Crystal & Space group & System & Functional & IP [eV] \\
\hline
MnAl2Te4 & I-42m & (001) surface, from the bulk band edges & ML-HSE06 & 6.3 \\
Br$_{4}$CrNa$_{2}$ & C2/m & (100) slab, from the bulk band edges & ML-r2SCAN+U+rVV10 & 5.1 \\
Hf$_{2}$O$_{8}$SiTi & I$\bar{4}$ & (110) slab, from the bulk band edges & ML-r²SCAN & 7.8 \\
Cr$_{2}$NiO$_{8}$Sn & C2/m & (100) slab, from the bulk band edges & ML-r2SCAN+U & 7.2 \\